Machine-learning estimates, not calculations

Calculations on vanadium (V, which isn't a vacancy) on Si's site next to Zn on Si's site in 4H-SiC (P63mc) with ML-predicted HSE06 yield a binding energy Eb (vanadium_Si⁺ + Zn_Si⁻ -> (vanadium_Si-Zn_Si)⁰, > 0 is attractive) of 0.8 eV.